Machine-learning estimates, not calculations

formula & space group & case & functional & result \\
\hline
monoclinic HfO2 & P21/c & Ba on Hf's site next to interstitial N & surrogate hybrid DFT (HSE06) & pair binding energy for n-type limit, E$_{F}$ = E$_{c}$ (energy cost of separating the pair) -0.73 eV \\
α-Al$_{2}$O$_{3}$ & R$\bar{3}$c & germanium–chlorine complex ($\mathrm{Ge_{Al}}$–$\mathrm{Cl_{i}}$) & ML-predicted hybrid DFT (HSE06) & pair binding energy for E$_{F}$ = E$_{v}$ + E$_{g}$/2 (energy cost of separating the pair) 0.43 eV \\
ordered Hf$_{0.5}$Zr$_{0.5}$O$_{2}$ & Pc & carbon–fluorine complex ($\mathrm{C_{Hf}}$–$\mathrm{F_{i}}$), alloy in an ordered configuration & ML-predicted hybrid DFT (HSE06) & pair binding energy for $\mathrm{C_{Hf}}^{×}$ + $\mathrm{F_{i}}^{×}$ ⇌ ($\mathrm{C_{Hf}}$–$\mathrm{F_{i}}$)$^{×}$ (energy cost of separating the pair) 1.12 eV \\
Si & - & carbon–copper complex ($\mathrm{C_{i}}$–$\mathrm{Cu_{i}}$) & estimated hybrid DFT (HSE06) & pair binding energy for $\mathrm{C_{i}}$′ + $\mathrm{Cu_{i}}^{•}$ ⇌ ($\mathrm{C_{i}}$–$\mathrm{Cu_{i}}$)$^{×}$ (energy cost of separating the pair) 1.38 eV \\
molybdenite (MoS$_{2}$) & P6$_{3}$/mmc & carbon–nitrogen complex ($\mathrm{C_{S}}$–$\mathrm{N_{i}}$) & ML-estimated hybrid DFT (HSE06) & pair binding energy for $\mathrm{C_{S}}^{×}$ + $\mathrm{N_{i}}^{×}$ ⇌ ($\mathrm{C_{S}}$–$\mathrm{N_{i}}$)$^{×}$ (energy cost of separating the pair) 2.19 eV \\
4H-SiC & - & antimony–titanium complex ($\mathrm{Sb_{Si}}$–$\mathrm{Ti_{Si}}$) & ML-estimated hybrid DFT (HSE06) & pair binding energy for $\mathrm{Sb_{Si}}^{•}$ + $\mathrm{Ti_{Si}}^{×}$ ⇌ ($\mathrm{Sb_{Si}}$–$\mathrm{Ti_{Si}}$)$^{•}$ (energy cost of separating the pair) 0 eV \\
ZnGaInO$_{4}$ & P2/m & aluminum–scandium complex ($\mathrm{Al_{Ga}}$–$\mathrm{Sc_{Ga}}$), alloy in an ordered configuration & ML-predicted hybrid DFT (HSE06) & pair binding energy for $\mathrm{Al_{Ga}}^{×}$ + $\mathrm{Sc_{Ga}}^{×}$ ⇌ ($\mathrm{Al_{Ga}}$–$\mathrm{Sc_{Ga}}$)$^{×}$ (energy cost of separating the pair) 0.04 eV \\
ZnO & - & vacancy–zinc complex ($\mathrm{V_{O}}$–$\mathrm{Zn_{i}}$) & ML-predicted hybrid DFT (HSE06) & pair binding energy for $\mathrm{V_{O}}^{••}$ + $\mathrm{Zn_{i}}^{••}$ ⇌ ($\mathrm{V_{O}}$–$\mathrm{Zn_{i}}$)$^{••••}$ (energy cost of separating the pair) -1.57 eV \\
GaAs & - & tantalum–fluorine complex ($\mathrm{Ta_{Ga}}$–$\mathrm{F_{i}}$) & ML-estimated hybrid DFT (HSE06) & pair binding energy for E$_{F}$ = E$_{v}$ + E$_{g}$/2 (energy cost of separating the pair) 0.84 eV \\